# Neural-network predictions for materials that may not exist (not calculations)

We ran ML-r2SCAN meta-GGA on Sr3Hf4Zr2Pb3O18 (P21, No. 4) (at 300 K) and found that its k_L (no isotope scattering) is 1.35 W/(m K). We ran ML-r2SCAN with HSE06 band edges on thulium incorporated on the gallium sublattice in gallium sesquisulfide (Imm2, No. 44) (in the growth that favours it most) (remark: further charges may be stable) and found that its formation energy for E_F in the middle of the band gap is 1.21 eV. We ran ML-r2SCAN meta-GGA on LaIn2Ge2 (I4/mmm, No. 139) and found that its Drude plasma energy ħΩ_p is 5.35 eV. We ran an ML model of a dielectric-dependent hybrid + spin-orbit coupling on the LaAl0.5Lu0.5O3–SrHf0.75Ti0.25O3 heterointerface, pseudomorphic on SrTiO3(001) (remark: this method failed a lab check) and found that its E_v(first layer) - E_v(second layer) is 0.54 eV. When the (010) surface of RhAs2 (P21/c) (from the bulk band edges) is calculated with ML-r2SCAN meta-GGA, the IP is 5.41 eV. When InAs/ZnSe on Zn0.03Cd0.97S(001) is calculated with ML-HSE06 + spin-orbit coupling (remark: this method failed a lab check), the E_c(second layer) - E_c(first layer) is 0.77 eV. When Na7PaO6 (R3, No. 146) is calculated with ML-r2SCANh, the clamped-ion dielectric permittivity ε(∞) is 2.82. We ran ML-r2SCAN+U on the MnSbO4 (100) surface (Pnc2, No. 30) and found that its surface energy is 1.05 J/m2. We ran ML-r2SCAN meta-GGA on the ZrO2/Y3Ir interface (remark: a learned potential made the glass) and found that its work of separation W_sep without relaxation is 3.98 J/m2. When Sc2HfWOs4 (P2/m, No. 10) is calculated with ML-HSE06 hybrid DFT, the estimated band-gap energy is 0.00 eV. When a Sr(111) coating on YOF(0001) is calculated with ML-r2SCAN+rVV10 (remark: this method failed a lab check), the W_sep is 0.42 J/m2. We ran ML-r2SCAN meta-GGA on ScNi4In (F-43m, No. 216) and found that its estimated band-gap energy is 0.00 eV. We ran ML-r2SCAN meta-GGA on WB2 on a ZnO(0001) substrate and found that its interface energy E_int is 0.17 J/m2. We ran ML-r2SCAN meta-GGA on amorphous SiMgTiOxNy (Si:Mg:Ti = 69:24:7, O:N = 69:31) (remark: a learned potential made the glass) and found that its estimated band gap including tail states is 2.29 eV. When single-layer ZrS3/Ca2N is calculated with ML-r2SCAN+rVV10 with HSE06 band edges (remark: this method failed a lab check), the electron Schottky barrier is 0.19 eV. We ran ML-r2SCAN meta-GGA on Pb3ZrGe2O12 (P2/c, No. 13) and found that its ε_elec from r2SCAN is 5.65. When a solid solution of barium in ruthenium at a temperature of 650 K is calculated with ML-r2SCAN meta-GGA, the grain boundary segregation free energy is -1.91 eV. When alpha-strontium diphosphate (at 300 K) is calculated with ML-r2SCAN+U, the k_L (no isotope scattering) is 1.59 W/(m K). When ordered Mg0.75Cd0.25O (Pmmn, No. 59) is calculated with ML-r2SCAN meta-GGA, the direction-averaged phonon thermal conductivity of the isotopically pure crystal at 300 K from the Boltzmann transport equation with r2SCAN is 20.0 W/(m K). When the Al4Ni3Sn2Ge3O19 (310) surface (Cmc21, No. 36) is calculated with ML-r2SCAN meta-GGA, the IP is 6.24 eV. We ran ML-r2SCAN meta-GGA on Ti2Ni5Ir (Pbam, No. 55) and found that its estimated band-gap energy is 0.00 eV. When interstitial W in LaWN3 (C2/c) is calculated with ML-HSE06 hybrid DFT (remark: further charges may be stable), the (+/0) CTL above the VBM is 2.47 eV. When amorphous Al55Au45 oxide is calculated with ML-HSE06 hybrid DFT (remark: a learned potential made the glass), the estimated band gap including tail states is 3.75 eV. We ran ML-r2SCAN meta-GGA on a solid solution of zinc in aluminum at a temperature of 850 K and found that its grain boundary segregation free energy is -0.16 eV. We ran ML-r2SCAN meta-GGA on Be3Ta on amorphous Al2O3 (remark: a learned potential made the glass; this method failed a lab check) and found that its effective gate work function φ_m,eff is 3.80 eV. We ran ML-r2SCAN meta-GGA on BeCO3 (R-3c) and found that its direction-averaged phonon thermal conductivity of the isotopically pure crystal at 300 K from the Boltzmann transport equation with r2SCAN is 20.4 W/(m K). When the Al2O3/crystalline Ta3WN4 interface is calculated with ML-r2SCAN meta-GGA (remark: a learned potential made the glass), the work of separation W_sep without relaxation is 1.09 J/m2. We ran ML-r2SCAN+rVV10 on a Ga(010) coating on SnO2-terminated BaSnO3(001) (remark: this method failed a lab check) and found that its W_sep is 1.51 J/m2. We ran ML-r2SCAN+rVV10 with HSE06 band edges on F on Te's site in BiSbTe3 (P2/m) (in the growth that favours it most) (remark: further charges may be stable) and found that its formation energy for E_F in the middle of the band gap is 1.09 eV. We ran ML-r2SCAN with HSE06 band edges on nitrogen incorporated on the sulfur sublattice in Sr2Zn2O2SeS (P3m1, No. 156) (remark: further charges may be stable) and found that its (0/-) CTL above the VBM is 0.95 eV. When the zirconium triselenide (10-1) surface (P21/m, No. 11) is calculated with ML-r2SCAN+rVV10, the IP is 5.19 eV. We ran ML-r2SCAN+rVV10 on a Ni(111) coating on CaWO4(112) (remark: this method failed a lab check) and found that its W_sep is 0.88 J/m2.